Estimated by a model fitted to DFT

{"compound": "film of C2/m Y2Si2O7(010) on Pm-3m RbCaF3(100)", "method": "ML-predicted r2SCAN+rVV10", "W_sep [J m-2]": 1.4}
{"compound": "Pnma Fe3C(110) on P6/mmm YbSi2(11-20)", "method": "ML-predicted r2SCAN+rVV10", "W_sep [J m-2]": 2.54}
{"compound": "film of P63/mmc PtSb(10-10) on Pca21 CoAsS(120)", "method": "ML-predicted r2SCAN+rVV10", "remark": "this method failed a lab check: work of separation", "W_sep [J m-2]": 0.93}
{"compound": "film of P63/mmc Zr(10-11) on Imma Zn2SnO4(001) [spinel (100)]", "method": "ML-predicted r2SCAN+rVV10", "remark": "this method failed a lab check: work of separation", "W_sep [J m-2]": 4.13}
{"compound": "C2/m Pt3Si(110) on Fd-3m NdPt2(111)", "method": "ML-predicted r2SCAN+rVV10", "W_sep [J m-2]": 4}
{"compound": "film of P6/mmm HfB2(10-11) on P63/mmc Ti2GaC(0001)", "method": "ML-predicted r2SCAN+rVV10", "W_sep [J m-2]": 4.26}
{"compound": "P213 PdGa(100) on Fd-3m C(100)", "method": "ML-predicted r2SCAN+rVV10", "remark": "this method failed a lab check: work of separation", "W_sep [J m-2]": 2.58}
{"compound": "film of P42/mnm MoO2(100) on Cmcm NbB(010)", "method": "ML-predicted r2SCAN+rVV10", "W_sep [J m-2]": 3.18}
{"compound": "film of P63/mmc Co(0001) on Fd-3m C(111)", "method": "ML-predicted r2SCAN+rVV10", "remark": "this method failed a lab check: work of separation", "W_sep [J m-2]": 5.49}
{"compound": "film of Pnma CaTiO3(100) on Fd-3m La2Hf2O7(110)", "method": "ML-predicted r2SCAN+rVV10", "W_sep [J m-2]": 1.03}
{"compound": "film of P42/mnm TaO2(101) on I41md NbP(101)", "method": "ML-predicted r2SCAN+rVV10", "W_sep [J m-2]": 1.91}
{"compound": "film of P63/mmc Be(0001) on Fd-3m YPt2(111)", "method": "ML-predicted r2SCAN+rVV10", "W_sep [J m-2]": 3.73}